Estimates for ideal, clean interfaces

[ML-estimated r²SCAN+rVV10] rhombohedral ferric oxide (10-11)/NaCl-type holmium nitride (100) stack: work of separation = 1.87 J/m²
[ML-estimated r²SCAN+rVV10] orthorhombic dicobalt silicide (001)/orthorhombic niobium monoboride (111) stack: work of separation = 4.39 J/m²
[ML-estimated r²SCAN+rVV10] scandium(0001) deposited on yttrium phosphate (100) (remark: this method failed a lab check: a work of adhesion's change between two substrates): work of separation = 1.46 J/m²
[ML-estimated r²SCAN+rVV10] Cr(110) on ZnTiO3(10−14) (ilmenite structure) (remark: this method failed a lab check: a work of adhesion's change between two substrates): work of separation = 2.25 J/m²
[ML-estimated r²SCAN+rVV10] tetragonal tantalum arsenide (103)/tetragonal copper indium diselenide (110) stack (remark: this method failed a lab check: work of separation): work of separation = 0.77 J/m²
[ML-estimated r²SCAN+rVV10] CuZn(110) deposited on yttrium orthoaluminate (010) (remark: this method failed a lab check: a work of adhesion's change between two substrates): work of separation = 1.78 J/m²
[ML-estimated r²SCAN+rVV10] fcc copper(110)/cubic FeNi3(100) stack: work of separation = 4.02 J/m²
[ML-estimated r²SCAN+rVV10] orthorhombic silver metasilicate (001)/cubic aluminum phosphide (110) stack: work of separation = 1.39 J/m²
[ML-estimated r²SCAN+rVV10] hexagonal BaAgP(0001)/tetragonal zinc fluoride (100) stack: work of separation = 0.61 J/m²
[ML-estimated r²SCAN+rVV10] I4/mcm CoSn2(101) on I4/mmm Ba2SnO4(001) (remark: this method failed a lab check: work of separation): work of separation = 0.67 J/m²
[ML-estimated r²SCAN+rVV10] tetragonal Mo5Ge3(110)/cubic nickel monoaluminide (110) stack: work of separation = 3.17 J/m²
[ML-estimated r²SCAN+rVV10] Cmcm TaB(111) on P4/nbm BaAl2Te4(100) (remark: this method failed a lab check: work of separation): work of separation = 0.93 J/m²
[ML-estimated r²SCAN+rVV10] fcc copper(100)/pyrochlore bismuth ruthenate (110) stack: work of separation = 1.96 J/m²
[ML-estimated r²SCAN+rVV10] tetragonal FeNi(100)/silicon carbide (110) (F-43m) stack (remark: this method failed a lab check: work of separation): work of separation = 3.49 J/m²
[ML-estimated r²SCAN+rVV10] P-3m1 Sb2Te(0001) on Pm-3m NbIr3(110): work of separation = 3.22 J/m²
[ML-estimated r²SCAN+rVV10] orthorhombic antiperovskite Ba3GeO(010)/rhombohedral praseodymium aluminate (01-12) stack: work of separation = 2.27 J/m²
[ML-estimated r²SCAN+rVV10] Pt(111) on TaN-ended Ta2N(−12−11) (ε-Fe2N structure) (remark: this method has passed no lab check, and failed one on pairs that react): work of separation = 5.02 J/m²
[ML-estimated r²SCAN+rVV10] cubic calcium(111)/AlB2-type ThNi2(10-10) stack: work of separation = 2.75 J/m²
[ML-estimated r²SCAN+rVV10] rhombohedral diyttrium carbide (0001)/hexagonal tungsten disulfide (0001) stack (remark: this method failed a lab check: work of separation): work of separation = 1.63 J/m²
[ML-estimated r²SCAN+rVV10] cubic silicon(110)/chalcopyrite CaGeN2(110) stack: work of separation = 1.99 J/m²
[ML-estimated r²SCAN+rVV10] cubic neodymium hexaboride (111)/trigonal Mg3Nb6O11(0001) stack (remark: this method failed a lab check: work of separation): work of separation = 1.47 J/m²
[ML-estimated r²SCAN+rVV10] tetragonal Pd4Se(100)/hexagonal PtSb(10-10) stack: work of separation = 2.7 J/m²
[ML-estimated r²SCAN+rVV10] Pm-3m BaMoO3(100) on Cmcm CrB(010): work of separation = 5.63 J/m²
[ML-estimated r²SCAN+rVV10] La(111) on PbWO4(101) (scheelite structure) (remark: this method failed a lab check: a work of adhesion's change between two substrates): work of separation = 1.64 J/m²
[ML-estimated r²SCAN+rVV10] tetragonal CuAu(101)/monoclinic SrGa4O7(100) stack (remark: this method failed a lab check: work of separation): work of separation = 1.67 J/m²
[ML-estimated r²SCAN+rVV10] bcc vanadium(111)/cubic lithium iodide (111) stack (remark: this method failed a lab check: work of separation): work of separation = 1.09 J/m²
[ML-estimated r²SCAN+rVV10] hexagonal manganese bismuth (10-10)/β-Ta2N(11-2-1) stack: work of separation = 2.05 J/m²
[ML-estimated r²SCAN+rVV10] P63/mmc Dy(10-10) on R-3m Y2C(0001): work of separation = 1.72 J/m²
[ML-estimated r²SCAN+rVV10] hexagonal Ti2AlC(0001)/cubic indium antimonide (111)A stack (remark: this method failed a lab check: work of separation): work of separation = 2.95 J/m²
[ML-estimated r²SCAN+rVV10] fcc copper(100)/trigonal titanium ditelluride (0001) stack: work of separation = 1.28 J/m²
[ML-estimated r²SCAN+rVV10] Pmmn Cu3Ge(001) on Fm-3m Ag(110): work of separation = 2.31 J/m²
[ML-estimated r²SCAN+rVV10] P-62m TaN(10-10) on P63/mmc BN(0001) (remark: this method failed a lab check: work of separation): work of separation = 0.77 J/m²